| compound | space group | case | theory | remark | result |
|---|---|---|---|---|---|
| P21/c XeF4(11-1) on I-42d CuInS2(110) | - | - | ML-r²SCAN+rVV10 | this method failed a lab check | work of separation 1.52 J/m² |
| AuTaN2 | R-3m | (10-11) surface | ML-DFT (r2SCAN) | - | ionization potential 5.37 eV |
| Bi7B7P2O24 | P-1 | - | ML-DFT (r2SCAN) | - | bulk modulus 62 GPa |
| SmScO3 | Pmmm | neutral O vacancy, O-rich | ML-DFT (r2SCAN) | - | formation energy 6.83 eV |
| LiAgGa2Se4(0 0 1) surface | I-4 | - | ML-r²SCAN+rVV10 | - | ionization potential 5.91 eV |
| TlN3O8 | C2/c | - | ML-hybrid DFT (HSE06) | - | electronic permittivity 2.69 |
| Ba6PdSb2 | P-62m | - | ML-hybrid DFT (HSE06) | - | estimated band gap 0.00 eV |
| cubic strontium oxide (100)/rhombohedral CaGa2As2(11-20) junction | - | - | ML-r²SCAN+rVV10 with HSE06 band edges | - | valence offset (film less substrate) -3.70 eV |
| Fr2NaAmCl6 | Fm-3m | - | ML-hybrid DFT (HSE06) | - | estimated band gap 3.05 eV |
| glassy Ga0.19Sb0.16Te0.65 | - | - | ML-hybrid DFT (HSE06) | a learned potential made the glass | estimated gap without tail states 1.37 eV |
| Ti2NbSb(1 0 3) surface | P4/mmm | - | ML-DFT (r2SCAN) | - | surface energy 1.71 J/m2 |
| Ca(111) on SrO(001) (rock salt structure) | - | - | ML-r²SCAN+rVV10 | this method failed a lab check | work of separation 0.61 J/m² |
| bilayer TaTe2 | - | - | ML-r²SCAN+rVV10 | this method failed a lab check | work of separation 0.413 J/m² |
| Ta3VB8 | P6/mmm | - | ML-r²SCAN, quasi-harmonic to first order | - | mean linear thermal expansion at 300 K by r2SCAN 6.3 10⁻⁶/K |
| Ca5Nb5V2N6 | P4/nmm | - | ML-DFT-PBEsol | - | formation energy -1.02 eV/atom |
| SiC | P63mc | substitutional arsenic impurity at the silicon site | ML-r²SCAN with HSE06 band edges | further charges may be stable | transition level above valence band (0/-1) 2.98 eV |